| crystal | symmetry | system | functional | result |
|---|---|---|---|---|
| GaYSrSiO₆ | Pc, monoclinic | (0 1 0)-oriented surface | ML-r2SCAN+rVV10 | surface energy 1.51 J/m2 |
| ordered Mg₀.₅Zn₀.₅SiO₃ | C2/c, monoclinic | - | ML-r²SCAN | shear modulus 68 GPa |
| U₃SrCs₄Se₁₂ | P2₁/c, monoclinic | - | ML-r2SCAN+rVV10 | formation energy -1.49 eV/atom |
| SrBr₂ | P3̄m1, trigonal | (112̄0)-oriented surface | ML-r2SCAN+rVV10 | ionization potential 6.87 eV |